{"compound": "Tl3AlMg4O10", "space_group": "Pm", "method": "ML-r²SCAN", "modulus of rigidity (G) [GPa]": 52}
{"compound": "Ti3SiGe2O12", "space_group": "Cmc21", "system": "V on Ti's site", "method": "an ML model of the study of a defect (r2SCAN+rVV10, against HSE06's band edges)", "remark": "further charges may be stable", "mid-gap defect formation energy in the most favourable chemical-potential limit [eV]": -0.04}
{"compound": "Zn2SrO4", "space_group": "Fmmm", "system": "(131) facet", "method": "ML-RPBE", "DFT-RPBE adsorption energy E_ads of H [eV]": -1.12}
{"compound": "Ga3Zn2Mg9Si7", "space_group": "P-6", "method": "ML-r²SCAN", "predicted bandgap [eV]": 0.00}
{"compound": "Cu2HgSnSe4", "space_group": "I-42m", "system": "Cu and Hg on each other's sites, charge: 0", "method": "ML-r²SCAN", "energy cost of swapping two nearby atoms [eV]": 0.21}
{"compound": "Sn2Ga2Ca4TeO10", "space_group": "Pbcn", "method": "ML-r²SCAN", "conduction-band effective mass [m_0]": 0.35}
{"compound": "V2Mg14O3", "space_group": "C2/m", "method": "ML-r²SCAN", "modulus of rigidity (G) [GPa]": 36.7}
{"compound": "amorphous In65Se13W12Si10 oxide", "method": "ML-r2SCAN+rVV10", "remark": "a learned potential made the glass", "material density [g/cc]": 6.16}